These calculated values have been blurred a little, so none is exact

compound; symmetry; case; theory; remark; association energy for Al_Zr¹⁻ + Ta_Hf²⁻ ⇌ (Al_Zr-Ta_Hf)³⁻ (positive = bound) [eV]
ordered Hf0.5Zr0.5O2; Pc, No. 7; Al on the Zr site complexed with Ta on the Hf site, ordered mixed crystal; approximate hybrid DFT (HSE06); some electrons of Al_Zr–Ta_Hf(-3) may be the host's own; 0.39